Estimates for ideal, clean interfaces

When the cubic ZnSe$_2$(100)/cubic NaCl(100) interface is calculated with surrogate r²SCAN+rVV10, the work of separation is 0.2 J/m².

We ran surrogate r²SCAN+rVV10 on the Pb(111)/Sr$_2$TiO$_4$(001) interface (remark: this method failed a lab check: a work of adhesion's change between two substrates) and found that its work of separation is 0.5 J/m².

When the cubic ErAs(100)/cubic RuS$_2$(100) interface is calculated with surrogate r²SCAN+rVV10 (remark: this method failed a lab check: work of separation), the work of separation is 1.5 J/m².

We ran surrogate r²SCAN+rVV10 on the tetragonal TaP(101)/cubic CaS(100) interface (remark: this method failed a lab check: work of separation) and found that its work of separation is 0.6 J/m².